Surrogate-model predictions

At the ML-estimated HSE06 level, the Ca–Al complex (CaHf–AlHf) in polar orthorhombic HfO₂ (space group Pca2₁) shows a binding energy (positive if they attract) (Al_Hf(-1) + Ca_Hf(-2) → Al_Hf–Ca_Hf(-3)) of -0.06 eV.